Estimates for ideal, clean interfaces

Within surrogate r2SCAN+rVV10, a film of F-43m AlAs(111)A on R-3m NaTmS2(0001) is found to have a work of separation of 0.78 J/m².

a film of P63/mmc V2AlC(0001) on I4/mmm NbPd3(112) was studied in surrogate r2SCAN+rVV10, where its work of separation equals 5.29 J/m².